cubic GaSb (100) grown on tetragonal AcOCl (001) by ML-r2SCAN+rVV10 with HSE06 band edges -> valence band offset (GaSb relative to AcOCl) 3.6 eV
F-43m AlSb(110) on F-43m GaAs(111)A, fit 2 by ML-r2SCAN+rVV10 with HSE06 band edges -> valence band offset (AlSb relative to GaAs) 0.0 eV